Surrogate-model predictions

{"formula": "Y3Ge4(001) on TiRu(111)", "xc": "surrogate r²SCAN+rVV10", "work of separation [J/m²]": 3.57}
{"formula": "Au(110) on VB2(10-11)", "xc": "surrogate r²SCAN+rVV10", "work of separation [J/m²]": 2.61}
{"formula": "Hf(0001) on HfSi2(101) (C49 structure)", "xc": "surrogate r²SCAN+rVV10", "remark": "this method has passed no lab check, and failed one on pairs that react", "work of separation [J/m²]": 3.84}
{"formula": "PtSe2(0001) on SrHg(111)", "xc": "surrogate r²SCAN+rVV10", "work of separation [J/m²]": 1.14}
{"formula": "Zn(10-10) on PbS(111)", "xc": "surrogate r²SCAN+rVV10", "remark": "this method failed a lab check: work of separation", "work of separation [J/m²]": 0.41}
{"formula": "GeSe(100) on MgF2(101)", "xc": "surrogate r²SCAN+rVV10", "work of separation [J/m²]": 0.3}
{"formula": "BaHI(001) on BaMg2Bi2(10-11)", "xc": "surrogate r²SCAN+rVV10", "work of separation [J/m²]": 0.26}
{"formula": "hexagonal Co(10-10) on ZnSe(110)", "xc": "surrogate r²SCAN+rVV10", "remark": "this method failed a lab check: work of separation", "work of separation [J/m²]": 1.47}
{"formula": "Cmcm ZrGe2(021) on P63/mmc Re(0001)", "xc": "surrogate r²SCAN+rVV10", "work of separation [J/m²]": 3.29}
{"formula": "scheelite-type LiYF4(112)/K(110) interface", "xc": "surrogate r²SCAN+rVV10", "remark": "this method failed a lab check: a work of adhesion's change between two substrates", "work of separation [J/m²]": 0.41}
{"formula": "CoSi2(110) on HfW2(111)", "xc": "surrogate r²SCAN+rVV10", "work of separation [J/m²]": 4.74}
{"formula": "Pnnm FeP2(101) on Fd-3m MgIn2S4(100)", "xc": "surrogate r²SCAN+rVV10", "work of separation [J/m²]": 0.88}
{"formula": "HfTe2(0001) on Pd(100)", "xc": "surrogate r²SCAN+rVV10", "work of separation [J/m²]": 1.53}
{"formula": "Zr-terminated orthorhombic perovskite-type SrZrO3(101)/Tl(0001) interface", "xc": "surrogate r²SCAN+rVV10", "remark": "this method failed a lab check: a work of adhesion's change between two substrates", "work of separation [J/m²]": 0.62}
{"formula": "V3Si(100) on VIr3(111)", "xc": "surrogate r²SCAN+rVV10", "work of separation [J/m²]": 5.27}
{"formula": "TaGe2(10-10) on Tc(10-11)", "xc": "surrogate r²SCAN+rVV10", "work of separation [J/m²]": 4.39}